Predictions of a model fitted to DFT for possibly hypothetical materials (not first-principles results)

compound  space group  theory  bulk modulus B0 [GPa]
Ca3In2FeSn3Pt4  P1  ML-r²SCAN  87
InSnS3  P-31m  ML-r2SCAN+rVV10  32